Estimates, from a fitted model

# ML-estimated electronic dielectric constant; ML-estimated highest phonon frequency [cm⁻¹]; ML-estimated fusion temperature [K]; ML-estimated atomic volume [Å³ per atom]; ML-estimated thermal conductivity λ [W/(cm K)]
Ag₂NiSe₄W 9, 287, 1015, 22.7, 0.010
RbSrBr₃ 2.7, 165, 966, 37.5, 0.008
SnAs₂S₆ [No. 146] 7.2, 410, 725, 23.6, 0.020
RuAs₃ 20, 314, 1416, 18.08, 0.10
KCl₀.₉Br₀.₁ 2.2, 162, 989, 31.7, 0.037
Mg₂Bi₄Se₇S 15, 236, 1114, 26.2, 0.0078
RbFe(WO₄)₂ 3.5, 1010, 1342, 17.19, 0.024
Fe2HgS4 9, 391, 1090, 20.7, 0.028
SrAg₃Br₅ 3.9, 169, 740, 27.9, 0.0029
CsPrSnS4 4.9, 372, 1276, 29.7, 0.008
ReAs₄O₁₂ 3.4, 1040, 873, 13.90, 0.033
Ba3Ti3CoO10 4.7, 757, 1776, 13.03, 0.016
SrMo2S2O11 [P-1] 3.6, 1163, 958, 14.20, 0.019
SrSnAs₂ 11, 224, 1177, 28.2, 0.017
CaCdSeO 5.3, 491, 1548, 20.0, 0.027
Pb₁.₈₃Mg₀.₁Nb₁.₉O₆.₃₉ 5.8, 866, 1420, 14.05, 0.012